Machine-learning estimates, not calculations

Compound & Symmetry & System & Functional & Remark & Result \\
\hline
HfO2 & Pca21 & single S atom replacing O with the F_O substitutional defect as its nearest neighbour & estimated HSE06 & shallow levels aren't counted & transition level above valence band (-1/-3) 5.82 eV \\
4H-SiC & - & single N atom replacing C as a nearest neighbour of a single Pt atom replacing C & ML-predicted HSE06 & shallow levels aren't counted & CBM-referenced depth of ε(+3/+2) 2.84 eV \\